According to an ML model of the study of a defect (r2SCAN, against HSE06's band edges), Hf on Si's site in Mg2SiO4 in Pnma (remark: further charges may be stable) has a defect's formation energy in mid-gap, under the growth that favours it of 1.8 eV.

At the ML-r2SCAN+rVV10 with HSE06 band edges level, a Sb antisite on the In site in cubic In7AlSb8 in F-43m, no. 216 (in the growth that favours it most) (remark: further charges may be stable) shows a formation energy with Fermi level in mid gap of 1.1 eV.

According to ML-r2SCAN with HSE06 band edges, Nb on U's site in NaCuUS3 in Cmcm (in the growth that favours it most) (remark: further charges may be stable) has a formation energy with Fermi level in mid gap of 1.0 eV.

At the ML-r2SCAN with HSE06 band edges level, interstitial Bi in BiInO3 in R3c (in the growth that favours it most) (remark: further charges may be stable) shows a formation energy with Fermi level in mid gap of 4.5 eV.

According to ML-r2SCAN with HSE06 band edges, Sb substituting for Sn in rhombohedral ZnSnO3 in R3c, no. 161 (in the growth that favours it most) (remark: further charges may be stable) has a formation energy with Fermi level in mid gap of -1.5 eV.

At the ML-r2SCAN with HSE06 band edges level, a Cl-site vacancy in orthorhombic Y3O4Cl in Cmcm, no. 63 (in the growth that favours it most) (remark: further charges may be stable) shows a formation energy with Fermi level in mid gap of -0.4 eV.

At the ML-r2SCAN with HSE06 band edges level, Ca on Sn's site in Ca6SnO8 in Fm-3m (in the growth that favours it most) (remark: further charges may be stable) shows a formation energy with Fermi level in mid gap of 1.8 eV.

According to ML-r2SCAN with HSE06 band edges, Na substituting for Be in chalcopyrite BeGeP2 (in the growth that favours it most) (remark: further charges may be stable) has a formation energy with Fermi level in mid gap of 2.5 eV.

At the ML-r2SCAN with HSE06 band edges level, an Ir antisite on the Bi site in monoclinic BiAsIr2S6 in P21/m, no. 11 (in the growth that favours it most) (remark: further charges may be stable) shows a formation energy with Fermi level in mid gap of 1.7 eV.

At the ML-r2SCAN with HSE06 band edges level, an O self-interstitial in orthorhombic SrZnO2 in Pna21, no. 33 (in the growth that favours it most) (remark: further charges may be stable) shows a formation energy with Fermi level in mid gap of 1.6 eV.

At the ML-r2SCAN+rVV10 with HSE06 band edges level, Al substituting for Sr in tetragonal SrHgSi2Sb4 in I-4, no. 82 (in the growth that favours it most) (remark: further charges may be stable) shows a formation energy with Fermi level in mid gap of 1.5 eV.

According to an ML model of the study of a defect (r2SCAN+rVV10, against HSE06's band edges), Cr substituting for Ge in triclinic PdGeSe3 in P-1, no. 2 (remark: further charges may be stable) has a defect's formation energy in mid-gap, under the growth that favours it of 1.3 eV.

At the ML model of the study of a defect (r2SCAN, against HSE06's band edges) level, Lu on Na's site in NaTaN2 in Fd-3m (remark: further charges may be stable) shows a defect's formation energy in mid-gap, under the growth that favours it of -1.0 eV.

At the ML-r2SCAN with HSE06 band edges level, a F self-interstitial in orthorhombic CaF2 in Pnma, no. 62 (in the growth that favours it most) (remark: further charges may be stable) shows a formation energy with Fermi level in mid gap of 0.0 eV.

At the ML-r2SCAN with HSE06 band edges level, Cl substituting for O in triclinic NaCa2Si3O8(OH) in P-1, no. 2 (in the growth that favours it most) (remark: further charges may be stable) shows a formation energy with Fermi level in mid gap of 2.7 eV.

At the ML-r2SCAN with HSE06 band edges level, a Ca self-interstitial in monoclinic CaTeO4 in Cm, no. 8 (in the growth that favours it most) (remark: further charges may be stable) shows a formation energy with Fermi level in mid gap of 1.4 eV.